Predictions of a model fitted to DFT for real and hypothetical materials

ML-r²SCAN run on Ti(AsO4)F (space group C2/c), (111) surface finished: predicted band gap energy at the crystal face = 2.1 eV
ML-r2SCAN+U run on PrEuTiO4 (space group Pc), (111) facet (remark: 4f levels left out) finished: predicted band gap energy at the crystal face = 0.5 eV
ML-r²SCAN run on BiCuO(AsO4) (space group P-1), (001) facet finished: predicted band gap energy at the crystal face = 1.3 eV
ML-r²SCAN run on Cd3ZnO4 (space group Pmn2_1), (120) facet finished: predicted band gap energy at the crystal face = 0.2 eV
ML-r2SCAN+rVV10 run on Cd4MgPo5 (space group I-4), (210) facet finished: predicted band gap energy at the crystal face = 0.5 eV
ML-r²SCAN run on Ag3PSe4 (space group I-42m), (001) facet finished: predicted band gap energy at the crystal face = 0.7 eV
ML-r2SCAN+U+rVV10 run on C8H16ScO12 (space group P-1), (010) facet finished: predicted band gap energy at the crystal face = 3.1 eV
ML-r2SCAN+U run on AgCoF4 (space group P2_1/c), (010) facet finished: predicted band gap energy at the crystal face = 0.5 eV
ML-r²SCAN run on Li10Mg4O9 (space group P4_2/nmc), (101) facet finished: predicted band gap energy at the crystal face = 3.1 eV
ML-r²SCAN run on Cd2Si2AsP3 (space group C2), (001) facet finished: predicted band gap energy at the crystal face = 1.2 eV
ML-r2SCAN+rVV10 run on BiH5 (space group I4/m), (100) surface finished: predicted band gap energy at the crystal face = 2.3 eV
ML-r2SCAN+rVV10 run on Ba5Al2As6 (space group Pbam), (041) facet finished: predicted band gap energy at the crystal face = 0.0 eV
ML-r²SCAN run on Ba3Al10SiO20 (space group C2/m), (100) surface finished: predicted band gap energy at the crystal face = 4.0 eV
ML-r2SCAN+U run on Bi2CuMnO6 (space group P2_1/c), (010) facet finished: predicted band gap energy at the crystal face = 0.6 eV
ML-r²SCAN run on CuMg2AlSe4 (space group I-42m), (101) surface finished: predicted band gap energy at the crystal face = 1.8 eV
ML-r²SCAN run on Ba31YO31N (space group C2/m), (110) facet finished: predicted band gap energy at the crystal face = 1.1 eV
ML-r²SCAN run on Y2SiO5 (space group C2/c), (10-1) surface finished: predicted band gap energy at the crystal face = 4.9 eV
ML-r²SCAN run on Rb2BiWO4(PO4) (space group Ibca), (111) surface finished: predicted band gap energy at the crystal face = 3.8 eV
ML-r2SCAN+U run on PbMn(SmO3)2 (space group R3m), (02-21) facet (remark: 4f levels left out) finished: predicted band gap energy at the crystal face = 1.0 eV
ML-r²SCAN run on As2Te2O9 (space group Cc), (221) surface finished: predicted band gap energy at the crystal face = 3.0 eV
ML-r²SCAN run on Sr2CdO3 (space group P-3m1), (10-12) surface finished: predicted band gap energy at the crystal face = 2.3 eV
ML-r2SCAN+U run on Sr2MnSi2Se7 (space group P-42_1m), (110) facet finished: predicted band gap energy at the crystal face = 1.9 eV
ML-r²SCAN run on OsSe2 (space group Pa-3), (100) facet finished: predicted band gap energy at the crystal face = 0.2 eV
ML-r²SCAN run on BaLaZrN3 (space group P2_1/m), (10-1) facet finished: predicted band gap energy at the crystal face = 0.9 eV